# Learned estimates of DFT results for possibly hypothetical materials (not simulated directly)

| Formula | Space group | System | Method | Remark | Result |
|---|---|---|---|---|---|
| Zn8(SO)(O2)7 | R3 | - | ML-DD-r2SCANH with spin-orbit coupling | - | estimated band gap 4.97 eV |
| Bi | #166 | dilute Au solute | ML-r2SCAN+rVV10 | - | heat of solution from its element 0.82 eV |
| YBiO3 | #62 | - | ML-HSE06+D3 | - | estimated band gap 3.96 eV |
| In2Te | #164 | - | ML-r²SCAN | - | shear modulus 15.0 GPa |
| CaBe8N6 | R-3 | - | ML-r²SCAN | - | shear modulus 150 GPa |
| melt-quenched amorphous Mg0.41B0.38Zn0.21O1.19 | - | - | ML-r2SCAN+rVV10 | a learned potential made the glass | Young's modulus 90 GPa |
| Rb2Mg2Si3Au2O10 | C2/c | - | ML-r²SCAN | - | electron effective mass 0.77 m_e |
| BiOCl(001) with a Rh(001) overlayer | - | - | ML-r2SCAN+rVV10 with HSE06 band edges | - | electron barrier 0.06 eV |
| Tl5Hg4Te4 | C2/m | - | ML-r2SCAN+rVV10 | - | shear modulus 8.2 GPa |
| melt-quenched amorphous H10K83Mo7 (2.334 g/cm3) | - | - | ML-r2SCAN+rVV10 | a learned potential made the glass | Young's modulus 24.1 GPa |
| LaGaO3/SrZr0.75Ge0.25O3 on BaTiO3(001) | - | - | an ML model of a dielectric-dependent hybrid + spin-orbit coupling | this method failed a lab check | hole barrier from the first layer into the second 0.43 eV |
| RaIn2GeP4 | #31 | (110) surface | ML-RPBE | - | adsorption energy of N by RPBE 0.84 eV |
| Ca3MnTa3N8 | #166 | (10-10) surface | ML-r²SCAN | - | work function 2.75 eV |
| Tl2SrO2 | R-3m | (11-20) surface | an ML model of the study of adsorption in HSE06+D4 (starting from r2SCAN's structures) | - | adsorption energy of OH by HSE06+D4 0.66 eV |
| In(101) on ZrSi(210) (FeB structure) | - | - | ML-r2SCAN+rVV10 | this method failed a lab check | work of separation 1.63 J/m² |
| Hf6Ir7Ga16 | Fm-3m | (211) surface | ML-r²SCAN | - | surface energy 1.54 J/m2 |